Formula & Symmetry & Functional & E_surf [J m⁻²] \\
\hline
(112) TlAg2AlTe4 surface & I-4 & ML-r2SCAN+rVV10 & 0.4 \\